{"compound": "Nb2Ni3Rh3", "space_group": "Pmmm", "method": "ML-DFT (r2SCAN)", "estimated bandgap energy [eV]": 0.0}
{"compound": "Ti4CAs2", "space_group": "Pbam, orthorhombic", "method": "ML-DFT (r2SCAN)", "estimated bandgap energy [eV]": 0.0}